Crystal & Symmetry & Theory & Figure of merit ρ$_{0λ}$ [×10⁻¹⁶ Ω m²] \\
\hline
Ti4Ir15Sb & P4/mmm & ML-r2SCAN & 12.9 \\
SnCo$_2$RuB & P2$_1$/c & ML-r2SCAN & 28.1 \\
Sc$_2$IrPd$_3$Sb$_4$ & P$\bar{4}$m2 & ML-r2SCAN & 21.9 \\
PdNb$_5$S$_2$ & P$\bar{4}$m2 & ML-r2SCAN & 19.0 \\
BaAg$_4$Sn & F$\bar{4}$3m & ML-r2SCAN & 307 \\
Ta4Nb2Rh5 & P-1 & ML-r2SCAN & 14.0 \\
TaMoC$_2$ & Pnma & ML-r2SCAN & 17.8 \\
Ca$_2$La$_2$Al$_3$In$_{10}$Ga$_3$ & P6/mmm & ML-r2SCAN & 17.9 \\
HfNi$_9$Si$_2$ & P4/mmm & ML-r2SCAN & 27.5 \\
Sr2AlPdO6 & C2/m & ML-r2SCAN & 31.0 \\
MgMn6Si4 & P-6m2 & ML-r2SCAN & 26.0 \\
Nd$_3$Ti$_4$V$_8$Ni$_3$ & P2 & ML-r2SCAN & 30.1 \\
LaIr$_2$Zn$_2$ & P4/mmm & ML-r2SCAN & 16.7 \\
AuCo2FeBaN5 & P-4m2 & ML-r2SCAN & 32.3 \\
NpAsS & P4/nmm & ML-r2SCAN & 33.4 \\
Ca$_3$Cu$_3$In & C2/m & ML-r2SCAN & 19.9 \\
IrTe & Pnma & ML-r2SCAN & 15.3 \\
Al$_2$TiSi & Cmcm & ML-r2SCAN & 22.0 \\
SrAgAl$_3$ & P$\bar{1}$ & ML-r2SCAN & 21.1 \\
Ra$_3$Rh$_8$Co$_6$ & Fmmm & ML-r2SCAN & 20.0 \\
MgScZn14Ni4Ir & I4mm & ML-r2SCAN & 15.7 \\
YB$_2$Pd$_9$ & P4/mmm & ML-r2SCAN & 18.7 \\
Mg$_6$Mn$_2$In$_4$FeAu$_2$ & P$\bar{4}$2m & ML-r2SCAN & 20.1 \\
La$_2$GaSi$_2$ & Immm & ML-r2SCAN & 19.4 \\
Sr$_3$CaZn$_4$Ge$_4$ & Imm2 & ML-r2SCAN & 78 \\
Tm$_2$Re$_3$Si$_4$ & P2$_1$/c & ML-r2SCAN & 35.9 \\
Sc$_4$PtSiS & Cmcm & ML-r2SCAN & 40.7 \\
FePd$_3$Al$_4$ & R3 & ML-r2SCAN & 24.8 \\
Pt$_3$AuPb$_4$ & P$\bar{3}$m1 & ML-r2SCAN & 14.1 \\
MgMn$_7$Ga$_4$SbC$_3$ & Cm & ML-r2SCAN & 38.9 \\
Ni6Zn2Al & P-62m & ML-r2SCAN & 9.8 \\
ZnInZrS$_3$ & Cmcm & ML-r2SCAN & 45.3 \\